Rough figures, taken from calculations and perturbed at random.

Entry for Hf2Si on 4H-SiC(0001) (remark: this method failed its lab check): approximate r2SCAN with HSE06 band edges p-SBH = 1.94 eV.
For a hexagonal Zr(10-11)/orthorhombic InS(101) Schottky contact (remark: this method failed a lab check: a barrier's change between two metals on one substrate), the p-SBH at the approximate r2SCAN+rVV10 with HSE06 band edges level of theory is 1.14 eV.
Result for a cubic MgAg(100)/sillenite Bi12SiO20(100) Schottky contact (remark: this method failed a lab check: a barrier's change between two metals on one substrate), approximate r2SCAN+rVV10 with HSE06 band edges level, p-SBH: 3.7 eV.
We consider a hexagonal Hf2S(0001)/wurtz-stannite Cu2ZnSiS4(110) Schottky contact (remark: this method failed a lab check: a barrier's change between two metals on one substrate), for which the approximate r2SCAN+rVV10 with HSE06 band edges p-SBH is 1.72 eV.
In approximate r2SCAN with HSE06 band edges, the p-SBH associated with Nb on top of AlGaAs2(001) (remark: this method failed a lab check: a barrier's change between two contacts on one III–V crystal; this method failed a lab check: a barrier's change between two nitrides or other such compounds on Si or Ge) is 0.6 eV.
The entry for a tetragonal FePt(001)/tetragonal Cu2CdSnS4(001) Schottky contact (remark: this method failed a lab check: a barrier's change between two metals on one substrate) records the approximate r2SCAN+rVV10 with HSE06 band edges p-SBH as about 0.3 eV.
Modelling Pm-3n W(111) on Fm-3m Mg2Sn(111) (remark: this method failed a lab check: a barrier's change between two metals on one substrate) with approximate r2SCAN+rVV10 with HSE06 band edges, one finds that the p-SBH is about 0.2 eV.
Turning to SnP3 on top of H-terminated diamond(111) (remark: this method failed its lab check), the approximate r2SCAN with HSE06 band edges p-SBH amounts to about 0.37 eV.
Note on a cubic ScSb(100)/h-YInO3(10-10) Schottky contact (remark: this method failed a lab check: a barrier's change between two metals on one substrate): p-SBH with approximate r2SCAN+rVV10 with HSE06 band edges is about 3.00 eV.
For Zn on top of Cd2SeTe(001) (remark: this method failed a lab check: a barrier's change between two contacts on one III–V crystal; this method failed a lab check: a barrier's change between two nitrides or other such compounds on Si or Ge), the p-SBH at the approximate r2SCAN with HSE06 band edges level of theory is 1.20 eV.
The approximate r2SCAN with HSE06 band edges result for the p-SBH of amorphous ZrO2 with a crystalline Nb overlayer, interfacial oxygen 2 nm⁻² (remark: a learned potential made the glass; doubtful) is about 4.2 eV.
According to approximate r2SCAN with HSE06 band edges, the p-SBH for Ru2Si on top of CdZnTe2(110) (remark: this method failed a lab check: a barrier's change between two contacts on one III–V crystal; this method failed a lab check: a barrier's change between two nitrides or other such compounds on Si or Ge) equals about 0.59 eV.
Result for RuSb on top of AlGaN2(0001) (remark: this method failed its lab check), approximate r2SCAN with HSE06 band edges level, p-SBH: about 3.86 eV.
